Predictions of a model fitted to DFT for real and hypothetical materials (not simulated directly).

When the NbTcO4 (112) surface [I41md, tetragonal] (from the bulk band edges) is calculated with ML-HSE06 hybrid DFT, the ionization energy is 6.18 eV.
When BiSe2 [C2/m, monoclinic] is calculated with ML-HSE06 hybrid DFT, the estimated band gap is 1.15 eV.
When the (100) surface of Cd2SiTe4 [I-4] is calculated with ML-r2SCAN meta-GGA, the ionization energy is 5.35 eV.
When ZnSiMoF9 [P1] is calculated with ML-PBEsol+U, the electronic permittivity is 2.24.
When a-Fe80B11Ni9 is calculated with ML-r2SCAN meta-GGA (remark: a learned potential made the glass; the modulus is about 15% above a fully relaxed glass's), the Young's modulus is 154 GPa.
When amorphous As26Si16S58 is calculated with ML-r2SCAN+D3 (remark: a learned potential made the glass), the estimated gap without tail states is 2.39 eV.
When amorphous 39.3Al2O3–37MgO–8.9La2O3–14.8SiO2 (mol%) is calculated with an ML model of a learned potential, the density is 3.40 g/cm³.
When Ca2Au2In [C2/c, monoclinic] is calculated with ML-r2SCAN meta-GGA, the bulk modulus is 59 GPa.
When DyNiGe2 [Cmcm, orthorhombic] is calculated with ML-r2SCAN meta-GGA, the energy of formation is -0.74 eV/atom.
When ScCo4Ge6 [I-42m] is calculated with ML-r2SCAN meta-GGA, the bulk modulus is 148 GPa.
We ran ML-HSE06 hybrid DFT on LiNbFeSi [F-43m, cubic] and found that its estimated band gap is 1.27 eV.
When RbNbO3 [R3m, rhombohedral] is calculated with ML-HSE06 hybrid DFT, the electronic permittivity is 4.35.